Estimates only: a machine-learned model predicted what each named method would give, and no value below is a calculation or measurement. Some random noise has been added.

For reference, the surrogate HSE06 pair binding energy (energy of the isolated neutral defects minus that of the neutral pair) for Cr at a site normally held by Ti and substitutional Ru on the Sr site in adjacent positions in the SrTiO3 (I4/mcm) lattice is 2.99 eV.
The predicted binding energy for germanium with an interstitial Hf atom sitting right next to a substitutional La atom (remark: all defects neutral), using surrogate HSE06, is about 2.5 eV.
When Ba(110)/tungsten carbide-type MoC(10-10) with 1.50 ML of B between film and substrate (remark: this method has passed no lab check, and failed one on pairs that react) is treated with surrogate r2SCAN+rVV10, the relaxed separation work (lower of the values for leaving the impurity on the film or on the substrate) is about 2.6 J/m².
Here the capture energy (drop in energy on adding one neutral interstitial to the neutral cluster) for a single Fe interstitial held at a complex of one vacancy and three Se on adjoining lattice sites in Si is given by surrogate HSE06 as 0.9 eV.
When substitutional Sn at the Si(111) face beneath a layer of PdCu3 (remark: an idealized interface) is treated with surrogate r2SCAN, the solute segregation energy (energy with the dopant at its preferred interface site less that with it in the semiconductor) is -0.6 eV.
For the interfacial segregation energy (energy at the preferred interface site, taking the semiconductor interior as zero) of a single Zr interstitial at the plane of contact between LaGe and Si(110) (remark: an idealized interface), surrogate r2SCAN yields about -2.2 eV.
We report the surrogate HSE06 binding energy (drop in energy from two distant neutral defects to one neutral pair) for Sb on a host lattice site and Cd substituting for Si on neighbouring sites in Si as about 1.4 eV.
Note on the W/Ge(111) heterointerface hosting an extra Ag atom between lattice sites (remark: an idealized interface): interface segregation energy with surrogate r2SCAN is about -1.5 eV.
